Learned estimates of DFT results for known or invented materials (not calculations):

Within ML-hybrid DFT (HSE06), KAg2BiFe2Ti2Si8O24 in #9 is found to have a predicted band-gap energy of 2.4 eV.
Substitutional Al on the Mg site in BaMgO2 in #63 (in the growth that favours it most) was studied in ML-r2SCAN with HSE06 band edges (remark: further charges may be stable), where its formation energy ΔE_f with the Fermi level at the center of the bandgap equals -1.3 eV.
a (10-14)-oriented CuPtTe2 surface in #164 was studied in ML-DFT (PBEsol), where its surface energy σ equals 0.5 J/m².
Dy vacancy in Dy2HfS5 in Pnma was studied in ML-r2SCAN with HSE06 band edges (remark: further charges may be stable; 4f levels left out), where its acceptor ionization energy (−/0) equals 0.5 eV.
Within ML-r2SCAN+rVV10, monolayer α-In2Se3 (tetrahedral In down) on Cd(0001) is found to have an unrelaxed work of separation W_sep of 0.4 J/m².
BaCaMgInNi4Pt4 in #216 was studied in ML-DFT (r2SCAN), where its resistivity ρ at 300 K equals 32 μΩ·cm.
KCu2Sc3Se6 in #12 was studied in ML-DFT (r2SCAN), where its electronic contribution to the dielectric constant from r2SCAN equals 8.
Ti3GeO8 in #121 was studied in ML-DFT (r2SCAN), where its average linear thermal expansion coefficient at room temperature equals 6 ×10⁻⁶ K⁻¹.
Within ML-DFT (r2SCAN), Mg4ZnIn6 in #157 is found to have a predicted band-gap energy of 0.0 eV.
Tl3Sr2USe6 in #12 was studied in ML-r2SCAN+rVV10, where its electron band mass equals 7 mₑ.
Within ML-r2SCAN+rVV10, Cs4SiH2S2 in #122 (at 300 K) is found to have a lattice thermal conductivity κ_pure of isotopically pure material of 0.6 W/(m·K).
Within ML-r2SCAN+rVV10, V (110) in contact with W-terminated WC (0001) (remark: this method failed a lab check) is found to have a W_sep of 5.7 J/m².